Surrogate-model predictions

Within ML-estimated r²SCAN+rVV10, a film of Ni₂Si (001) on CoSn₂ (101) is found to have an ideal work of separation of 2.54 J/m^2. P42/mnm SnO2(100) on R-3c IrF3(01-12) was studied in ML-estimated r²SCAN+rVV10, where its ideal work of separation equals 1.66 J/m^2.